Estimated by a model fitted to DFT

With ML-predicted HSE06, we obtain for Bi on Si's site next to P on Si's site in 3C-SiC in F-43m (remark: shallow levels aren't counted) a (0/+2) transition level above the valence band of 2.12 eV.
Calculations on the Ba$_{\mathrm{Ga}}$-F$_{\mathrm{i}}$ complex in β-gallia in C2/m, #12 with surrogate HSE06 yield a pairing energy (positive = bound) for Ba$_{\mathrm{Ga}}^{×}$ + F$_{\mathrm{i}}^{×}$ -> (Ba$_{\mathrm{Ga}}$–F$_{\mathrm{i}}$)$^{×}$ of 1.31 eV.